- Gd(SH)S (R-3m): ML-HSE06 electronic dielectric constant 4.67
- MgEr contact on Ge(001): ML-r2SCAN interface energy per unit area -1.67 J/m²
- monolayer ZrNCl/AuIn2(111): ML-r2SCAN+rVV10 with HSE06 band edges (remark: this method failed a lab check) Φ_Bn 0.16 eV
- In0.6875Al0.0625Ga0.25As/AlxGa1−xP (x = 0.3125) interface, (001) orientation, at the in-plane lattice constant of InP: ML-HSE06 + spin-orbit coupling (remark: this method failed a lab check) valence band step from Al0.3125Ga0.6875P to In0.6875Al0.0625Ga0.25As 0.23 eV
- Ca2BiCrO6 (P2_1/m): ML-r2SCAN+U (remark: without LO-TO splitting) highest-frequency Γ mode without LO–TO splitting 696 cm-1
- orthorhombic KAuO2(010) covered by InSe(0001) (P6_3/mmc): ML-r2SCAN+rVV10 with HSE06 band edges valence band step from KAuO2 to InSe -0.55 eV
- CuHfN2 (P-3m1): ML-r2SCAN+rVV10 G-modulus 43.0 GPa
- PdPtCu3 (C2/m): ML-r2SCAN ω_p 5.34 eV
- fluorite-type NiSi2(111)/tetragonal BaS3(001), coincidence cell 2: ML-r2SCAN+rVV10 (remark: this method failed a lab check) work of interfacial separation 0.94 J/m²
- Sr4RuNbO8 (Cmmm): ML-r2SCAN average electron effective mass 4.0 m_e
- La5Sb4Te (Immm), (010) face: ML-r2SCAN+rVV10 vacuum work function 3.37 eV
- bilayer TlOCl: ML-r2SCAN+rVV10 (remark: this method failed a lab check) interlayer separation energy 0.290 J/m²